Surrogate-model predictions

{"compound": "Mg3Nb6O11(10-10) (P-3m1) with a Li2PdO2(001) (Immm) overlayer", "method": "ML-estimated r2SCAN+rVV10", "work of separation [J/m²]": 1.39}
{"compound": "P63/mmc La(0001) on R-3c Cr2O3(0001)", "method": "ML-estimated r2SCAN+rVV10", "remark": "this method failed a lab check: work of separation", "work of separation [J/m²]": 3.06}
{"compound": "Ni2B(101) (I4/mcm) with a VNi3(112) (I4/mmm) overlayer", "method": "ML-estimated r2SCAN+rVV10", "work of separation [J/m²]": 4.59}
{"compound": "YFeO3(100) (Pnma) with a FePt(100) (P4/mmm) overlayer", "method": "ML-estimated r2SCAN+rVV10", "remark": "this method failed a lab check: work of separation", "work of separation [J/m²]": 2.35}
{"compound": "Li2ZrF6(10-11) (P-31m) with a PdHg(101) (P4/mmm) overlayer", "method": "ML-estimated r2SCAN+rVV10", "remark": "this method failed a lab check: work of separation", "work of separation [J/m²]": 0.27}
{"compound": "Pm-3m TbMg(100) on Pm-3m AuZn(100)", "method": "ML-estimated r2SCAN+rVV10", "work of separation [J/m²]": 3.2}
{"compound": "Fd-3m C(100) on Pmmn CrSBr(001)", "method": "ML-estimated r2SCAN+rVV10", "work of separation [J/m²]": 0.71}
{"compound": "ScGe2(001) (Cmcm) with an IrGe(011) (Pnma) overlayer", "method": "ML-estimated r2SCAN+rVV10", "work of separation [J/m²]": 2.34}
{"compound": "NiAl(110)/monoclinic tungsten trioxide-structured WO3(001) stack", "method": "ML-estimated r2SCAN+rVV10", "remark": "this method failed a lab check: a work of adhesion's change between two substrates", "work of separation [J/m²]": 1.16}
{"compound": "Ba2SnO4(001) (I4/mmm) with a GeO2(100) (P4_2/mnm) overlayer", "method": "ML-estimated r2SCAN+rVV10", "work of separation [J/m²]": 0.44}
{"compound": "NiAl(110) on TiSi(110) (FeB structure)", "method": "ML-estimated r2SCAN+rVV10", "remark": "this method has passed no lab check, and failed one on pairs that react", "work of separation [J/m²]": 2.71}
{"compound": "AlGaN2(110) (Pmc2_1) [wurtzite (10-10)] with a Mo3Si(111) (Pm-3n) overlayer", "method": "ML-estimated r2SCAN+rVV10", "remark": "this method failed a lab check: work of separation", "work of separation [J/m²]": 2.57}